# Learned estimates of DFT results for materials that may not exist

crystal  symmetry  system  theory  result
Ge (1 1 0) surface  Fd3̄m  from the bulk band edges  ML-DFT-HSE06  ionization potential 4.99 eV
ordered Sr₀.₇₅Ca₀.₂₅O  Pm3̄m  -  ML-DFT-r2SCAN  mean electron effective mass 0.53 electron masses